crystal  symmetry  system  method  remark  result
CuB2AsS2  I-4m2  vacancy on the sulfur sublattice (VS)  ML-HSE06 hybrid DFT  further charges may be stable  charge-state transition level (−/0) referenced to the VBM 0.92 eV
amorphous Sn0.45Zn0.27Mg0.18In0.1O1.5  -  -  ML-r2SCAN+rVV10  a learned potential made the glass  mass density 5.98 g/cm3
amorphous Sb25Te69Y6  -  -  ML-r2SCAN with HSE06's shift  a learned potential made the glass; this method failed a lab check  predicted Tauc bandgap Eg 0.67 eV
(01-11)-oriented Li2SrMnV2O8 surface  P-3  -  ML-r2SCAN+U  -  VBM depth below vacuum 5.16 eV
CaAg8Zn2  C2/m  -  ML-r2SCAN meta-GGA  -  bare plasma frequency ωpl 6.08 eV
C16H15NO2S  P-1  -  ML-r2SCAN+rVV10  -  electron effective mass 7.0 m_0
Al2VS4  R-3m  vacancy on the sulfur sublattice (v_S), under the most favorable growth conditions for the defect  ML-r2SCAN+rVV10 with HSE06 band edges  further charges may be stable  ΔHf (EF = E_VBM + Eg/2) 1.61 eV
SrPaFe4  F-43m  -  ML-r2SCAN meta-GGA  -  rigidity modulus 27.6 GPa
SrCaSi  Pnma  yttrium on the strontium site (YSr)  ML-HSE06 hybrid DFT  further charges may be stable  charge-state transition level (0/+) referenced to the VBM 0.86 eV
(112)-oriented Pt2VGa surface  I4/mmm  -  ML-RPBE  -  DFT-RPBE adsorption energy E_ads of H -0.25 eV
amorphous Sb31Si8Te61  -  -  ML-r2SCAN+rVV10  a learned potential made the glass  ΔEf 0.01 eV atom⁻¹
(11-20)-oriented SnNb(AsO4)3 surface  R3c  -  ML-r2SCAN meta-GGA  -  VBM depth below vacuum 8.34 eV
B7AsP8  F-43m  As and B on each other's sites, charge: 0  ML-r2SCAN+rVV10  -  total energy change on exchanging the positions of two nearby atoms 2.85 eV
amorphous SiO2/HfO2 stack with an oxide layer whose cations are 75% yttrium and 25% boron  -  -  ML-r2SCAN meta-GGA  a learned potential made the glass; this method failed a lab check; the HfO2 is largely crystalline  Vth shift -0.312 V
(31-1)-oriented Ba2Si3S8 surface  C2/m  -  ML-r2SCAN meta-GGA  -  VBM depth below vacuum 5.68 eV
NaZn(CO3)(OH)  Pmn21  vacancy on the hydrogen sublattice (VH)  ML-r2SCAN with HSE06 band edges  further charges may be stable  charge-state transition level (−/0) referenced to the VBM 2.08 eV